# ML estimates for materials that may not exist

ML-HSE06 run on monoclinic YSbSe3 (P21/m, no. 11), Mg dopant on an Y site (remark: further charges may be stable) finished: (-/0) thermodynamic transition level above the valence band edge = 0.02 eV
ML-r²SCAN run on tetragonal PuNiC2 (P4/nmm, no. 129) finished: heat of formation = -0.24 eV/atom
ML-r²SCAN run on hexagonal Ti (P63/mmc, no. 194), W as a dilute alloying solute finished: enthalpy of solution from the pure element = 0.75 eV
ML-HSE06 on a learned potential's paths run on tetragonal SrMoO4 (I41/a, no. 88), Sr vacancy hopping, ion charge: 2, path: the easiest finished: migration energy barrier = 1.84 eV
ML-r²SCAN run on orthorhombic La13ScGa4Sn3Au (Pmc21, no. 26) finished: shear modulus = 21.4 GPa
ML-r²SCAN+rVV10 with HSE06 band edges run on monolayer GeS on Rh(111) (remark: this method failed a lab check) finished: Ec − EF at the interface = 0.89 eV
ML-r²SCAN with hybrid band edges run on Ge0.9Sc0.1O1.95 on monolayer WSe2 (remark: a learned potential made the glass; this method failed a lab check) finished: conduction band discontinuity (barrier for electrons) = -0.07 eV
ML-r²SCAN with HSE06's shift run on amorphous Si63Ga37 oxide (remark: a learned potential made the glass; this method failed a lab check) finished: estimated optical gap E_opt from Tauc extrapolation = 4.86 eV